# Predictions of a model fitted to DFT for materials that may not exist

Q: What does ML-DFT-r2SCAN give for Sr2Mg4SiSnO10 (P-1)?
A: The effective mass of a hole (m*h) is 6.0 mₑ.